Machine-learning estimates:

Formula  Symmetry  Functional  Remark  Result
Ba2CaWO6  C2/m  ML-r²SCAN  -  modulus of rigidity 52 GPa
single-layer BiOI supported on AuAl2(111)  -  ML-r2SCAN+rVV10 with HSE06 band edges  this method failed a lab check  Schottky barrier height for electrons -0.55 eV